# A fitted model's guesses for known or invented materials

ML-r2SCAN with HSE06 band edges predicts that the VP/6H-SiC(000-1) contact (remark: this method failed a lab check) has an E_c − E_F at the interface of 0.71 eV. ML-r2SCAN+rVV10 with HSE06 band edges predicts that BaZrO3(110)/Ca3BiN(110) has a valence band lineup (film measured from the substrate) of -4.62 eV. ML-r2SCAN on a learned potential's paths predicts that V_Cu migration in wurtzite-stannite Cu2MgSiS4 (ion charge: 1, path: the easiest) has a migration barrier of 0.84 eV. an ML model of a learned potential gives a-Si-Ti-Sr-O-N (cation ratio Si:Ti:Sr = 52:35:13, N/(N+O) = 0.1) a dens. of 3.20 g/cc.